Estimated by a model fitted to DFT

β-W(110) on top of phosphorus pentoxide (100) / ML-estimated r2SCAN+rVV10 (remark: this method failed a lab check: work of separation) / work of separation per unit area: 2.22 J/m2
palladium(001) deposited on Si-terminated caesium chloride-structured ruthenium monosilicide (111) / ML-estimated r2SCAN+rVV10 (remark: this method has passed no lab check, and failed one on pairs that react) / interface separation energy: 4.29 J/m2
molybdenum disilicide (101) on top of selenium(10-10) / ML-estimated r2SCAN+rVV10 (remark: this method failed a lab check: work of separation) / work of separation per unit area: 1.81 J/m2
Ni5Ge3(110) on top of tetragonal molybdenum dioxide (100) / ML-estimated r2SCAN+rVV10 / work of separation per unit area: 1.14 J/m2
P213 CoSi(100) on R-3m CuCrO2(1-102) / ML-estimated r2SCAN+rVV10 (remark: this method failed a lab check: work of separation) / work of separation per unit area: 1.91 J/m2
aluminum(110) on top of strontium orthovanadate (0001) / ML-estimated r2SCAN+rVV10 (remark: this method failed a lab check: work of separation) / work of separation per unit area: 0.73 J/m2
Mo3Ge(110) on top of cubic zirconia(110) / ML-estimated r2SCAN+rVV10 (remark: this method failed a lab check: work of separation) / work of separation per unit area: 2.27 J/m2
niobium diselenide (0001) on top of titanium(0001) / ML-estimated r2SCAN+rVV10 / work of separation per unit area: 3.08 J/m2
titanium aluminide (001) on top of cesium(111) / ML-estimated r2SCAN+rVV10 / work of separation per unit area: 0.72 J/m2
molybdenum trioxide (100) on top of strontium tungstate (112) / ML-estimated r2SCAN+rVV10 / work of separation per unit area: 0.43 J/m2
Zn(0001) on PbF2(110) (fluorite structure) / ML-estimated r2SCAN+rVV10 (remark: this method failed a lab check: a work of adhesion's change between two substrates) / interface separation energy: 0.34 J/m2
pentatungsten trisilicide (101) on top of technetium(10-11) / ML-estimated r2SCAN+rVV10 / work of separation per unit area: 5.28 J/m2